Crystal  Space group  Functional  Result
Ga2BiSe4  P4/nnc, no. 126  ML-r2SCAN  r2SCAN-calculated ε_inf 7.80
Ga2BeO4  P-4m2, no. 115  ML-r2SCAN  r2SCAN-calculated ε_inf 3.56
VNi2O3  Immm, no. 71  ML-HSE06, on the structure from r2SCAN+U  ε_inf 5.59
W2ZnSrBa4O12  P2, no. 3  ML-HSE06  ε_inf 4.05
CrMg2BiO6  R3, no. 146  ML-HSE06  ε_inf 4.79
ZnNaHSe  R-3m, no. 166  ML-r2SCAN  r2SCAN-calculated ε_inf 4.68
MgGe2O5  Cmcm, no. 63  ML-HSE06  ε_inf 3.30
Co5Nb2HO11  Pnma, no. 62  ML-HSE06  ε_inf 4.80
Rb2Bi2S3O9F2  Cm, no. 8  ML-HSE06  ε_inf 3.17
Sc2Mg2O5  C2/m, no. 12  ML-HSE06  ε_inf 3.52
FeLi2F6  P4_2/mnm, no. 136  ML-HSE06  ε_inf 2.61
NaY(SO4)2  I-4  ML-r2SCAN  ε_inf 2.87
InYS2  R-3m, no. 166  ML-r2SCAN  ε_inf 7.43
Be3RaKH9  P-1, no. 2  ML-r2SCAN  r2SCAN-calculated ε_inf 2.91
Hg4NiZnBe2O8  Cc, no. 9  ML-r2SCAN  r2SCAN-calculated ε_inf 6.44
Co7Ba8O21  Cc, no. 9  ML-HSE06  ε_inf 5.07